Rough figures, taken from calculations and perturbed at random

Task: estimate the approximate HSE06 result for a complex of Au at a site normally held by Si and the In-on-Si substitution at nearest-neighbour separation in silicon.
Answer: ε(+1/0) − E_V 0.16 eV

Task: estimate the approximate HSE06 result for the As_N-Mn_Ga pair in wurtzite GaN (space group P63mc).
Answer: +2/+1 level, VBM-referenced 0.46 eV

Q: What does approximate HSE06 give for substitutional nitrogen on the oxygen sublattice paired with zirconium in place of one aluminum atom in α-Al2O3?
A: The -1/-2 level relative to the VBM is 8.19 eV.

Q: What does approximate HSE06 give for a nearest-neighbor pair of an extra, interstitial F atom and a Zr_Hf substitution in monoclinic HfO2 (remark: Zr_Hf–F_i(+1) can rearrange into a lower defect; the host may rearrange around Zr_Hf–F_i(0); Zr_Hf–F_i can rearrange into a lower defect)?
A: The +1/0 thermodynamic level (from VBM) is 0.44 eV.

Task: estimate the approximate HSE06 result for Ga on Zr's site next to Sr on Zr's site in monoclinic ZrO2 (space group P21/c) (remark: the host may rearrange around Ga_Zr–Sr_Zr(-1)).
Answer: -1/-3 level relative to the VBM 1.57 eV

Q: What does approximate HSE06 give for B substituting for Si next to Mg substituting for Si in alpha-quartz SiO2 (space group P3221)?
A: The -1/-2 level relative to the VBM is 3.97 eV.

Q: What does approximate HSE06 give for Zn on Ga's site next to a vacancy of Ga in zinc-blende GaP (space group F-43m) (remark: Zn_Ga–v_Ga(0) can rearrange into a lower defect; the host may rearrange around Zn_Ga–v_Ga(0); Zn_Ga–v_Ga(-1) can rearrange into a lower defect; the host may rearrange around Zn_Ga–v_Ga(-1); Zn_Ga–v_Ga can rearrange into a lower defect)?
A: The (0/-1) level measured from the valence band maximum is 0.61 eV.

Q: What does approximate HSE06 give for substitutional N on the O site and the F-on-O substitution on neighbouring sites in hexagonal La2O3 (space group P-3m1) (remark: F_O–N_O(+3) has rearranged away from the named sites; the host may rearrange around F_O–N_O(+3); F_O–N_O(+2) has rearranged away from the named sites; the host may rearrange around F_O–N_O(+2))?
A: The transition level above valence band (+3/+2) is 2.27 eV.

Q: What does approximate HSE06 give for substitutional chlorine on the carbon sublattice beside substitutional carbon on the silicon sublattice in 4H-SiC (remark: C_Si–Cl_C can rearrange into a lower defect)?
A: The +1/0 charge-state transition energy above the VBM is 2.32 eV.

Q: What does approximate HSE06 give for Y on Ca's site next to interstitial H in CaF2 (space group Fm-3m) (remark: the host may rearrange around Y_Ca–H_i(-1))?
A: The ε(0/-1) referenced to the valence band edge is 9.27 eV.

Q: What does approximate HSE06 give for a calcium atom occupying an aluminum site next to a Mg_Al substitution in wurtzite AlN?
A: The transition level above valence band (-1/-2) is 2.05 eV.

Q: What does approximate HSE06 give for a nearest-neighbor pair of Ga substituting for Sn and F at an O site in alpha-SnO?
A: The ε(+2/0) referenced to the valence band edge is 0.38 eV.

Q: What does approximate HSE06 give for the first-neighbour pair formed by one C atom in place of a host O atom and W occupying one In site in bixbyite In2O3 (space group Ia-3) (remark: the host may rearrange around C_O–W_In(+8); C_O–W_In(+8) may not be converged; C_O–W_In(+7) has rearranged away from the named sites; the host may rearrange around C_O–W_In(+7); C_O–W_In(+7) may not be converged; a level of C_O–W_In may be missing)?
A: The ε(+8/+7) above the valence band maximum is 0.62 eV.

Q: What does approximate HSE06 give for a nearest-neighbor pair of substitutional Si on the B sublattice and substitutional N on the B sublattice in hexagonal BN (remark: the host may rearrange around N_B–Si_B(0); the host may rearrange around N_B–Si_B(-1))?
A: The transition level above valence band (0/-1) is 3.88 eV.

Q: What does approximate HSE06 give for a single P atom replacing Si immediately neighbouring B occupying one Si site in beta-Si3N4 (space group P63/m)?
A: The transition level above valence band (0/-2) is 4.15 eV.